Estimates for ideal, clean interfaces

ML-estimated r2SCAN+rVV10 run on I4/mmm Ca4P2O(110) on P42/mnm TiO2(110) finished: work of separation per unit area = 0.86 J m⁻²
ML-estimated r2SCAN+rVV10 run on film of MgPd(110) on NbIr(101) finished: work of separation per unit area = 3 J m⁻²
ML-estimated r2SCAN+rVV10 run on film of Lu(10-11) on Mg(0001) finished: work of separation per unit area = 1.85 J m⁻²
ML-estimated r2SCAN+rVV10 run on film of TiC(100) on TbHg(100) finished: work of separation per unit area = 2.63 J m⁻²